Machine-learning estimates for possibly hypothetical materials

formula & method & remark & hole barrier from the first layer into the second [eV] \\
\hline
In₀.₆₈₇₅Al₀.₂₅Ga₀.₀₆₂₅As₀.₅₆₂₅P₀.₄₃₇₅/GaAs heterostructure grown on GaAs(001) & ML-HSE06+SOC & this method failed a lab check & -0.14 \\
InₓGa₁₋ₓAs (x = 0.75)/InₓAl₁₋ₓAs (x = 0.75) heterostructure grown on InP(110) & ML-HSE06+SOC & this method failed a lab check & 0.13 \\
InAs/In₀.₃₁₂₅Al₀.₃₁₂₅Ga₀.₃₇₅Sb heterostructure grown on InAs(001) & ML-HSE06+SOC & this method failed a lab check & -0.62 \\
In0.25Al0.75P0.875Sb0.125/GaAs0.5625Sb0.4375 on In0.3125Ga0.6875As(001) & ML-HSE06+SOC & this method failed a lab check & -0.83 \\
In0.0625Al0.9375As0.6875Sb0.3125/In0.125Al0.5625Ga0.3125As0.375Sb0.625 on CdS0.625Se0.375(110) & ML-HSE06+SOC & this method failed a lab check & -0.36 \\
In0.625Al0.1875Ga0.1875As/In0.5625Al0.4375As0.5P0.5 on InAs0.125P0.875(110) & ML-HSE06+SOC & this method failed a lab check & 0.28 \\
In₀.₀₆₂₅Al₀.₅₆₂₅Ga₀.₃₇₅As/In₀.₁₂₅Al₀.₈₇₅As₀.₁₂₅Sb₀.₈₇₅ heterostructure grown on GaSb(001) & ML-HSE06+SOC & this method failed a lab check & -0.18 \\
In0.5625Ga0.4375As/In0.1875Al0.8125As0.8125Sb0.1875 on InP(001) & ML-HSE06+SOC & this method failed a lab check & 0.19 \\
In₀.₂₅Al₀.₃₇₅Ga₀.₃₇₅N/AlₓGa₁₋ₓN (x = 0.25) heterostructure grown on GaN(0001) & ML-HSE06+SOC & this method failed a lab check & 0.20 \\
GaAs/In0.9375Ga0.0625P on In0.375Al0.625As(001) & ML-HSE06+SOC & this method failed a lab check & 0.53 \\
InₓAl₁₋ₓSb (x = 0.1875)/Al₀.₅Ga₀.₅As₀.₂₅Sb₀.₇₅ heterostructure grown on AlSb(001) & ML-HSE06+SOC & this method failed a lab check & -0.10 \\
Zn0.375Mg0.625Se0.375Te0.625/In0.6875Al0.3125As on Zn0.5Cd0.5Se(001) & ML-HSE06+SOC & this method failed a lab check & -0.43 \\
InAs/In₀.₆₂₅Al₀.₃₇₅P₀.₆₈₇₅Sb₀.₃₁₂₅ heterostructure grown on GaSb(110) & ML-HSE06+SOC & this method failed a lab check & -0.07 \\
InP/In0.6875Al0.1875Ga0.125As0.75Sb0.25 on InP(001) & ML-HSE06+SOC & this method failed a lab check & -0.75 \\
AlₓGa₁₋ₓAs (x = 0.125)/GaP heterostructure grown on GaAs(001) & ML-HSE06+SOC & this method failed a lab check & 0.21 \\
Al₀.₆₈₇₅Ga₀.₃₁₂₅As₀.₁₈₇₅P₀.₈₁₂₅/Al₀.₅Ga₀.₅As₀.₀₆₂₅P₀.₉₃₇₅ heterostructure grown on GaAs₀.₅P₀.₅(001) & ML-HSE06+SOC & this method failed a lab check & -0.06 \\
In₀.₃₇₅Ga₀.₆₂₅As₀.₃₁₂₅P₀.₆₈₇₅/AlₓGa₁₋ₓAs (x = 0.0625) heterostructure grown on GaAs(001) & ML-HSE06+SOC & this method failed a lab check & -0.23 \\
Si₁₋ₓGeₓ (x = 0.25)/Si₁₋ₓGeₓ (x = 0.625) heterostructure grown on Si(001) & ML-HSE06+SOC & this method failed a lab check & -0.40 \\
Zn₀.₅₆₂₅Mg₀.₄₃₇₅S₀.₅Se₀.₅/In₀.₆₈₇₅Al₀.₁₂₅Ga₀.₁₈₇₅As heterostructure grown on GaAs(110) & ML-HSE06+SOC & this method failed a lab check & -1.84 \\
ZnₓCd₁₋ₓTe (x = 0.6875)/InₓAl₁₋ₓSb (x = 0.0625) heterostructure grown on Al₀.₁₂₅Ga₀.₈₇₅Sb(110) & ML-HSE06+SOC & this method failed a lab check & -0.40 \\
InₓAl₁₋ₓAs (x = 0.375)/AlAs₁₋ₓSbₓ (x = 0.875) heterostructure grown on GaSb(001) & ML-HSE06+SOC & this method failed a lab check & -0.25 \\
AlₓGa₁₋ₓAs (x = 0.0625)/InₓAl₁₋ₓP (x = 0.0625) heterostructure grown on InP(001) & ML-HSE06+SOC & this method failed a lab check & 0.73 \\
MgSe/GaAs0.8125P0.1875 on GaAs(001) & ML-HSE06+SOC & this method failed a lab check & -1.71 \\
InₓGa₁₋ₓAs (x = 0.875)/InₓAl₁₋ₓAs (x = 0.375) heterostructure grown on GaAs(001) & ML-HSE06+SOC & this method failed a lab check & 0.48 \\